ML estimates for possibly hypothetical materials (not simulated directly).

When P42/mnm Ti2N(210) on P312 SrGeTeO6(0001) is calculated with ML-r2SCAN+rVV10 with HSE06 band edges (remark: this method failed a lab check), the electron Schottky barrier is 0.37 eV.